Learned estimates of DFT results for real and hypothetical materials (not calculations):

compound	symmetry	theory	remark	result
Zr6In2ON	No. 139	ML-HSE	-	predicted energy gap 0.00 eV
copper monotelluride (001) (Pmmn) on a molybdenum disulfide (0001) (P6_3/mmc) substrate	-	ML-r2SCAN+rVV10 with HSE06 band edges	this method failed a lab check	barrier height Φ_Bn 0.66 eV
Sc2Ti2O2Te	No. 107	ML-r2SCAN+rVV10	-	predicted energy gap 0.00 eV
Ni5Ga3/6H-SiC (0001)	-	ML-r²SCAN	-	interface energy per unit area 1.45 J m-2